## P63mc AlN(11-20) on I41/amd NbBO4(110)
ML-r2SCAN+rVV10 with HSE06 band edges results
valence-band offset (film minus the substrate): 1.71 eV

## Sr6Zr4Ni3O12 (Immm)
ML-r2SCAN results
free-carrier plasma frequency: 1.78 eV

## P-3m1 SnS2(0001) on C2/m MnPS3(001), fit 2
ML-r2SCAN+rVV10 with HSE06 band edges results
valence-band offset (film minus the substrate): -0.53 eV

## Pt3Ga4 (R-3m), neutral v_{Ga}, under gallium-rich conditions
ML-r2SCAN+rVV10 results
formation energy: 1.49 eV